| Formula | Functional | Remark | Energy of formation ΔEf [eV/atom] |
|---|---|---|---|
| amorphous Zn61W39 oxide | ML-r2SCAN+rVV10 | a learned potential made the glass | -1.97 |